We used a machine-learned model to estimate what the named method would give for every value below; these are not calculations or measurements. Some random noise has been added.

For reference, the surrogate HSE06 hybrid DFT interstitial trapping energy for interstitial nitrogen added to a complex of one vacancy and four Bi on adjoining lattice sites in diamond cubic Si (remark: all defects neutral) is 0.4 eV.
What does surrogate HSE06 hybrid DFT give for the association energy (neutral defects, > 0 is attractive) of the S-Br pair (S_Ge–Br_Ge) in α-Ge? 2.53 eV.
The binding energy (positive if they attract) (between neutral defects) that surrogate HSE06 hybrid DFT assigns to the (In_Si + W_Si) complex in zincblende SiGe (an ordered alloy) is 0.7 eV.
Going by surrogate HSE06 hybrid DFT, the E_bind for neutral pair from neutral constituents (positive = bound) for a vacancy–sulfur defect pair (v_Ge–S_Si) in zincblende SiGe (long-range-ordered alloy) should be 2.6 eV.
For the vacancy-dopant cluster In4V in elemental silicon-I with the Ta_i defect attached, we find the surrogate HSE06 hybrid DFT trapping energy (energy released when the neutral cluster binds one more neutral interstitial) to be 1.5 eV.
For a system consisting of the dopant-decorated vacancy Ga2BiV in diamond-cubic Ge (Fd-3m), the surrogate HSE06 hybrid DFT full dissociation energy (cost of separating the cluster into a vacancy and individual dopants, all neutral) is about 3.03 eV.
Within surrogate HSE06 hybrid DFT, the interstitial trapping energy for the defect in diamond-cubic germanium made by adding the Mn_i defect to a single PV defect (remark: all defects neutral) comes to 3.64 eV.
In surrogate HSE06 hybrid DFT, the binding energy (positive if they attract) (between neutral defects) associated with H at a substitutional site next to Mo at an interstitial site in germanium (Ge) is about 2.3 eV.
Checked the surrogate HSE06 hybrid DFT binding energy (positive if they attract) (between neutral defects) for the Ag_i–Sc_Si complex in zinc-blende GeSi (F-43m, ordered mixed crystal) and got 1.34 eV.
For interstitial manganese added to a vacant site bordered by two Te in substitutional positions in elemental silicon-I (remark: all defects neutral), the stepwise interstitial binding energy at the surrogate HSE06 hybrid DFT level of theory is 1.6 eV.
Result for Au on Ge's site next to Mg on Ge's site in diamond-cubic Ge (Fd-3m), surrogate HSE06 hybrid DFT level, binding energy (positive if they attract) (between neutral defects): about 1.1 eV.
